Output of a DFT surrogate (not first-principles results):

ML-r2SCAN+rVV10 gives (In₂O₃)₀.₆₃(TiO₂)₀.₃₁₉(Al₂O₃)₀.₀₅ glass (remark: a learned potential made the glass) a ρ of 6.2 g/cc.